Surrogate-model predictions

4H-carborundum, O_Si-Al_Si associate by ML-predicted HSE06 => E_bind for Al_Si[-] + O_Si[+] ⇌ (Al_Si-O_Si)[0] (positive means attraction) 0.83 eV
zinc-blende GaP in F-43m, Y on Ga's site next to interstitial Co by estimated HSE06 => E_bind for Y_Ga[0] + Co_i[0] ⇌ (Y_Ga-Co_i)[0] (positive means attraction) 0.19 eV
β-trisilicon tetranitride, H_i-Zr_Si associate by ML-estimated HSE06 => E_bind for Zr_Si[0] + H_i[+] ⇌ (Zr_Si-H_i)[+] (positive means attraction) 0.31 eV
elemental silicon (Si), Ni_i-Fe_i associate by ML-predicted HSE06 => E_bind for Fe_i[0] + Ni_i[0] ⇌ (Fe_i-Ni_i)[0] (positive means attraction) 0.18 eV
theta-aluminum(III) oxide, v_Al-v_Al associate by ML-estimated HSE06 => E_bind for v_Al[-] + v_Al[0] ⇌ (v_Al-v_Al)[-] (positive means attraction) 0.89 eV
α-quartz SiO2 in P3221, As on O's site next to Sc on Si's site by ML-predicted HSE06 => E_bind for As_O[-] + Sc_Si[-] ⇌ (As_O-Sc_Si)[2-] (positive means attraction) -0.89 eV
indium gallium zinc oxide (InGaZnO4) in #10, O_Ga-Al_In associate, ordered alloy by ML-predicted HSE06 => E_bind for neutral defects (positive means attraction) 0.25 eV
gallium mononitride (GaN), v_N-Mg_Ga associate by estimated HSE06 => E_bind for Mg_Ga[-] + v_N[+] ⇌ (Mg_Ga-v_N)[0] (positive means attraction) 0.95 eV